Predictions of a model fitted to DFT for possibly hypothetical materials (not simulated directly):

silver-arsenic-sulfur glass (5 at.% Ag, 17 at.% As and 78 at.% S) | ML-r2SCAN+rVV10 (remark: a learned potential made the glass) | density: 2.80 g/cc
Si₂₆.₃Ti₁₂.₉O₂₅.₅N₃₅.₃ glass | ML-r2SCAN+rVV10 (remark: a learned potential made the glass) | density: 3.22 g/cc